Estimates for ideal, clean interfaces

Calculations on PrCd(111) on a P2O5(100) substrate with ML-predicted r2SCAN+rVV10 (remark: this method failed a lab check: work of separation) yield a separation work of 1.02 J m-2.

With ML-predicted r2SCAN+rVV10, we obtain for ThSe2(001) on a Cs2HgO2(101) substrate a separation work of 1.34 J m-2.